Estimates from a network trained on simulations (not calculations).

Calculations on paraelectric barium aluminate with ML-r²SCAN shifted to the HSE06 gap yield an E_onset (direct absorption, α = 1/μm) of 6.38 eV.
With ML-r²SCAN shifted to the HSE06 gap, we obtain for cesium magnesium zirconium oxide (Cs2MgZr3O12) in P-1 an E_onset (direct absorption, α = 1/μm) of 5.13 eV.
With ML-r²SCAN shifted to the HSE06 gap, we obtain for Li12O4ICl3 in Im-3m an E_onset (direct absorption, α = 1/μm) of 5.79 eV.
With ML-r²SCAN+rVV10 shifted to the HSE06 gap, we obtain for C26H42Zn2 in P-1 an E_onset (direct absorption, α = 1/μm) of 4.42 eV.
With ML-r²SCAN+rVV10 shifted to the HSE06 gap, we obtain for Ag3NbSe2S2 in Cmm2 an E_onset (direct absorption, α = 1/μm) of 2.85 eV.
Calculations on Co2(PO4)F in Cc with ML-r²SCAN+U shifted to the HSE06 gap yield an E_onset (direct absorption, α = 1/μm) of 4.81 eV.
With ML-r²SCAN+U shifted to the HSE06 gap, we obtain for rubidium calcium uranium oxide (Rb3Ca2UO6) in P-1 an E_onset (direct absorption, α = 1/μm) of 4.69 eV.
Calculations on Rb3SbS3 in P41212 with ML-r²SCAN+rVV10 shifted to the HSE06 gap yield an E_onset (direct absorption, α = 1/μm) of 3.43 eV.
Calculations on ScICl2 in P2_1/m with ML-r²SCAN+rVV10 shifted to the HSE06 gap yield an E_onset (direct absorption, α = 1/μm) of 3.48 eV.
With ML-r²SCAN+rVV10 shifted to the HSE06 gap, we obtain for BiAs3Se4Cl4 in I-42d an E_onset (direct absorption, α = 1/μm) of 2.73 eV.
With ML-r²SCAN shifted to the HSE06 gap, we obtain for strontium magnesium hafnium sulfide (Sr2MgHfS5) in Cmc2_1 an E_onset (direct absorption, α = 1/μm) of 2.65 eV.
With ML-r²SCAN shifted to the HSE06 gap, we obtain for Rb2GeW3O12 in C2 an E_onset (direct absorption, α = 1/μm) of 4.52 eV.